Machine-learning estimates, not calculations

According to ML-predicted r2SCAN+rVV10, 1T-PdTe₂(0001)/α-Pt₂Si(101) has a work of interfacial separation of 1.81 J/m2.

At the ML-predicted r2SCAN+rVV10 level, trigonal Ti₂O(011̄1)/zinc-blende AlSb(110) (remark: this method failed a lab check: work of separation) shows a work of interfacial separation of 1.6 J/m2.

At the ML-predicted r2SCAN+rVV10 level, bcc W(111)/trigonal HfSe₂(0001) (remark: this method failed a lab check: work of separation) shows a work of interfacial separation of 1.47 J/m2.

At the ML-predicted r2SCAN+rVV10 level, hexagonal Tc(0001)/cubic ZrB₁₂(111) shows a work of interfacial separation of 6.14 J/m2.

At the ML-predicted r2SCAN+rVV10 level, rhombohedral MoB₂(101̄4)/α-Mg₃Sb₂(0001) (remark: this method failed a lab check: work of separation) shows a work of interfacial separation of 1.64 J/m2.

According to ML-predicted r2SCAN+rVV10, Fm-3m ZrB12(100) on P-3m1 Ta2C(0001) has a work of interfacial separation of 4.93 J/m2.

According to ML-predicted r2SCAN+rVV10, marcasite-type CuSe₂(001)/cubic ZrO₂(111) (remark: this method failed a lab check: work of separation) has a work of interfacial separation of 0.52 J/m2.

According to ML-predicted r2SCAN+rVV10, bcc W(110)/orthorhombic V₃B₄(110) has a work of interfacial separation of 5.2 J/m2.

At the ML-predicted r2SCAN+rVV10 level, Pt₃Sn(111) bonded to NbN(001) (remark: this method has passed no lab check, and failed one on pairs that react) shows a work of separation (WoS) of 2.41 J/m2.

At the ML-predicted r2SCAN+rVV10 level, P63/mmc Tm(10-10) on Fd-3m YIr2(100) shows a work of interfacial separation of 4.1 J/m2.

At the ML-predicted r2SCAN+rVV10 level, Pm-3m YZn(110) on Fm-3m SnF3(110) (remark: this method failed a lab check: work of separation) shows a work of interfacial separation of 2.5 J/m2.

According to ML-predicted r2SCAN+rVV10, orthorhombic NiSi(001)/orthorhombic La₃TaO₇(110) (remark: this method failed a lab check: work of separation) has a work of interfacial separation of 1.38 J/m2.

According to ML-predicted r2SCAN+rVV10, cubic TaN(100)/trigonal ZrTe₂(0001) has a work of interfacial separation of 0.99 J/m2.

At the ML-predicted r2SCAN+rVV10 level, TiSi₂(001) (Cmcm)/Pu2C3-type Y₂C₃(110) shows a work of interfacial separation of 2.28 J/m2.

According to ML-predicted r2SCAN+rVV10, R-3m Bi(0001) on P63mc ZnS(0001)A (remark: this method failed a lab check: work of separation) has a work of interfacial separation of 0.32 J/m2.

According to ML-predicted r2SCAN+rVV10, P21/m NbSe3(001) on Fm-3m Ni(100) has a work of interfacial separation of 2.45 J/m2.